Machine-learning estimates, not calculations

ML-estimated r2SCAN+rVV10 predicts that Pmmn Ag3Sn(021) on P63/mmc Hf(10-11) has a work of separation of 2.96 J/m².

ML-estimated r2SCAN+rVV10 predicts that a face-centered cubic Al(110)/monoclinic Sr2Ru3O10(10-1) stack has a work of separation of 4.33 J/m².

ML-estimated r2SCAN+rVV10 predicts that a cubic TbHg(100)/zinc-blende BN(110) stack (remark: this method failed a lab check: work of separation) has a work of separation of 2.28 J/m².

ML-estimated r2SCAN+rVV10 gives Cmcm ScSi(001) on P4/mmm Ca3BN3(110) (remark: this method failed a lab check: work of separation) a work of separation of 1.4 J/m².

ML-estimated r2SCAN+rVV10 gives a cubic NiAl(110)/orthorhombic GdScO3(001) stack (remark: this method failed a lab check: work of separation) a work of separation of 1.71 J/m².

ML-estimated r2SCAN+rVV10 predicts that Pnnm Pd2B(101) on Pnma LaBO3(100) (remark: this method failed a lab check: work of separation) has a work of separation of 0.84 J/m².

ML-estimated r2SCAN+rVV10 predicts that Pm-3m RuAl(100) on Pa-3 PdAs2(110) has a work of separation of 4.15 J/m².

ML-estimated r2SCAN+rVV10 predicts that R-3m PdCoO2(01-12) on P63/mmc Zr(0001) has a work of separation of 4.37 J/m².

ML-estimated r2SCAN+rVV10 predicts that a cubic LaPb3(110)/tetragonal CdSnAs2(110) stack (remark: this method failed a lab check: work of separation) has a work of separation of 1.14 J/m².

ML-estimated r2SCAN+rVV10 gives P4/nmm ZrSiSe(001) on P4/nmm LaOF(101) (remark: this method failed a lab check: work of separation) a work of separation of 0.45 J/m².

ML-estimated r2SCAN+rVV10 gives a tetragonal V3B2(201)/orthorhombic ScGe(010) stack a work of separation of 2.94 J/m².

ML-estimated r2SCAN+rVV10 gives an orthorhombic GdScO3(110)/rhombohedral AgScO2(0001) stack a work of separation of 1.69 J/m².

ML-estimated r2SCAN+rVV10 predicts that a hexagonal TaS2(0001)/orthorhombic Sr3Sn2O7(100) stack (remark: this method failed a lab check: work of separation) has a work of separation of 0.57 J/m².

ML-estimated r2SCAN+rVV10 predicts that a body-centered cubic Na(100)/rhombohedral RbTmO2(10-11) stack (remark: this method failed a lab check: work of separation) has a work of separation of 0.51 J/m².

ML-estimated r2SCAN+rVV10 predicts that Ag(111) bonded to rock salt-structured NaCl(001) (remark: this method failed a lab check: a work of adhesion's change between two substrates) has a work of separation of 0.38 J/m².

ML-estimated r2SCAN+rVV10 predicts that a tetragonal Ti4O5(001)/cubic CsHgF3(100) stack (remark: this method failed a lab check: work of separation) has a work of separation of 3.71 J/m².